Within ML-HSE06, HfNb2Pd4Sb4 (001) [I-42m, #121] (from the bulk band edges) is found to have an ionization potential of 4.77 eV. Within ML-HSE06, the (121) surface of Pd2ThS4 [I41/a] (from the bulk band edges) is found to have an ionization potential of 6.14 eV. Within ML-HSE06, Mg16Ga8AsP7N32 (001) [Cm, #8] (from the bulk band edges) is found to have an ionization potential of 5.23 eV. RbTlMgF6 (001) [Imma, #74] (from the bulk band edges) was studied in ML-HSE06, where its ionization potential equals 9.15 eV. The (010) surface of K3CsP2O7 [C2221] (from the bulk band edges) was studied in ML-r2SCAN, where its ionization potential equals 4.49 eV. The (001) surface of C9H14Cl6N2O4 [P21] (from the bulk band edges) was studied in ML-HSE06, where its ionization potential equals 7.19 eV. CaHf3O7 (10-11) [R-3m, #166] (from the bulk band edges) was studied in ML-HSE06, where its ionization potential equals 7.21 eV. La3AgO5 (001) [P2_1/m, #11] (from the bulk band edges) was studied in ML-r2SCAN, where its ionization potential equals 4.96 eV. K2AlGaP2 (001) [P4/nnc, #126] (from the bulk band edges) was studied in ML-r2SCAN, where its ionization potential equals 1.72 eV. Sc4N2Te2Se (10-1) [C2/m, #12] (from the bulk band edges) was studied in ML-HSE06, where its ionization potential equals 4.73 eV. Within ML-HSE06, ZnIn2SiN4 (100) [Pna2_1, #33] (from the bulk band edges) is found to have an ionization potential of 6.02 eV. Within ML-HSE06, AcAgTeSe (10-11) [R-3m, #166] (from the bulk band edges) is found to have an ionization potential of 5.62 eV. Within ML-r2SCAN, BaCr(PO4)F (010) [Cc, #9] (from the bulk band edges) is found to have an ionization potential of 4.14 eV. MgPd2S4 (001) [P2_1/m, #11] (from the bulk band edges) was studied in ML-HSE06, where its ionization potential equals 5.66 eV. Li2Zr2SnW2N8 (110) [P-1, #2] (from the bulk band edges) was studied in ML-r2SCAN, where its ionization potential equals 4.43 eV. Within ML-HSE06, the (112) surface of La9Y3Al4Po24 [P4/mmm] (from the bulk band edges) is found to have an ionization potential of 4.77 eV.